Estimates for ideal, clean interfaces

I4/mcm Ta2Si(101) on P2/c ScNbO4(010)
functional: ML-predicted r2SCAN+rVV10
remark: this method failed a lab check: work of separation
work per unit area to separate the interface into two free surfaces: 1.44 J/m²

delafossite PtCoO2(0001) grown on orthorhombic Y3TaO7(110)
functional: ML-predicted r2SCAN+rVV10
remark: this method failed a lab check: work of separation
work per unit area to separate the interface into two free surfaces: 2.69 J/m²

orthorhombic LiC(101) grown on α-BiNbO4(110)
functional: ML-predicted r2SCAN+rVV10
work per unit area to separate the interface into two free surfaces: 0.8 J/m²

monoclinic Sr2B2O5(100) grown on cubic ZnS(110)
functional: ML-predicted r2SCAN+rVV10
work per unit area to separate the interface into two free surfaces: 0.71 J/m²

MAX-phase Ti2AlN(0001) grown on tetragonal TiAl3(112)
functional: ML-predicted r2SCAN+rVV10
work per unit area to separate the interface into two free surfaces: 3.95 J/m²

TiSi2(001) (Fddd) grown on rhombohedral PdCoO2(01-15)
functional: ML-predicted r2SCAN+rVV10
work per unit area to separate the interface into two free surfaces: 3.57 J/m²

trigonal Hf2N2S(0001) grown on wurtzite-stannite Cu2ZnSiS4(010)
functional: ML-predicted r2SCAN+rVV10
work per unit area to separate the interface into two free surfaces: 1.05 J/m²

tetragonal BaS3(100) grown on trigonal Pr2O2S(0001)
functional: ML-predicted r2SCAN+rVV10
work per unit area to separate the interface into two free surfaces: 0.71 J/m²

Im-3m Cr(111) on P63/mmc AuSn(0001)
functional: ML-predicted r2SCAN+rVV10
work per unit area to separate the interface into two free surfaces: 3.92 J/m²

cubic YMg(100) grown on perovskite GdGaO3(001)
functional: ML-predicted r2SCAN+rVV10
remark: this method failed a lab check: work of separation
work per unit area to separate the interface into two free surfaces: 2.7 J/m²

trigonal Ni2In3(10-10) grown on hexagonal AuSn(0001)
functional: ML-predicted r2SCAN+rVV10
work per unit area to separate the interface into two free surfaces: 2.35 J/m²

P4/mmm MnPt(110) on Fm-3m HfO2(110)
functional: ML-predicted r2SCAN+rVV10
remark: this method failed a lab check: work of separation
work per unit area to separate the interface into two free surfaces: 1.75 J/m²

B20 PdGa(111) grown on cubic ZnS(111)B
functional: ML-predicted r2SCAN+rVV10
remark: this method failed a lab check: work of separation
work per unit area to separate the interface into two free surfaces: 1.56 J/m²

Fm-3m Au(110) on C2/m Ni3Sn4(001)
functional: ML-predicted r2SCAN+rVV10
work per unit area to separate the interface into two free surfaces: 2.25 J/m²

cubic LiBr(100) grown on tetragonal ZnGa2Te4(100)
functional: ML-predicted r2SCAN+rVV10
work per unit area to separate the interface into two free surfaces: 0.16 J/m²

P63/mmc Tc(0001) on Fd-3m Ge(100)
functional: ML-predicted r2SCAN+rVV10
remark: this method failed a lab check: work of separation
work per unit area to separate the interface into two free surfaces: 2.78 J/m²

hexagonal Zr(10-10) grown on tetragonal Ta2Si(211)
functional: ML-predicted r2SCAN+rVV10
work per unit area to separate the interface into two free surfaces: 3.92 J/m²

oP10-CrB4(100) grown on hexagonal Ti(10-10)
functional: ML-predicted r2SCAN+rVV10
work per unit area to separate the interface into two free surfaces: 6.97 J/m²

monoclinic Al2O3(100) grown on monoclinic NiPS3(001)
functional: ML-predicted r2SCAN+rVV10
work per unit area to separate the interface into two free surfaces: 0.36 J/m²

rhombohedral CrCl3(0001) grown on zinc-blende ZnTe(110)
functional: ML-predicted r2SCAN+rVV10
work per unit area to separate the interface into two free surfaces: 0.18 J/m²

Fm-3m Cu(100) on Fm-3m Na2Te(110)
functional: ML-predicted r2SCAN+rVV10
remark: this method failed a lab check: work of separation
work per unit area to separate the interface into two free surfaces: 0.99 J/m²

P63/mmc Tl(0001) on F-43m TiCoSb(110)
functional: ML-predicted r2SCAN+rVV10
remark: this method failed a lab check: work of separation
work per unit area to separate the interface into two free surfaces: 1.35 J/m²

Pm-3m ZrRh3(111) on P213 RhSi(111)
functional: ML-predicted r2SCAN+rVV10
work per unit area to separate the interface into two free surfaces: 4.12 J/m²

tetragonal Pd4S(001) grown on bcc K(100)
functional: ML-predicted r2SCAN+rVV10
work per unit area to separate the interface into two free surfaces: 1.77 J/m²

rhombohedral BaNiF6(10-10) grown on triclinic Ca2V2O7(101)
functional: ML-predicted r2SCAN+rVV10
work per unit area to separate the interface into two free surfaces: 0.81 J/m²

hexagonal ScB2(11-20) grown on hexagonal NbB2(11-20)
functional: ML-predicted r2SCAN+rVV10
work per unit area to separate the interface into two free surfaces: 3.49 J/m²

Pm-3m ScPt3(110) on P21/m Bi2In4S9(100)
functional: ML-predicted r2SCAN+rVV10
remark: this method failed a lab check: work of separation
work per unit area to separate the interface into two free surfaces: 1.44 J/m²

tetragonal TiAl3(112) grown on cubic PdCu3(110)
functional: ML-predicted r2SCAN+rVV10
work per unit area to separate the interface into two free surfaces: 3.73 J/m²

hexagonal Ti(0001) grown on cubic CoSi(100)
functional: ML-predicted r2SCAN+rVV10
work per unit area to separate the interface into two free surfaces: 4.53 J/m²

tetragonal Ni2B(101) grown on cubic YPo(100)
functional: ML-predicted r2SCAN+rVV10
work per unit area to separate the interface into two free surfaces: 2.37 J/m²

P63/mmc Ta2GaC(0001) on I4/mmm Nd2O2Te(103)
functional: ML-predicted r2SCAN+rVV10
remark: this method failed a lab check: work of separation
work per unit area to separate the interface into two free surfaces: 1.97 J/m²

hexagonal Zr5Si3(10-11) grown on cubic Na2S(111)
functional: ML-predicted r2SCAN+rVV10
remark: this method failed a lab check: work of separation
work per unit area to separate the interface into two free surfaces: 0.92 J/m²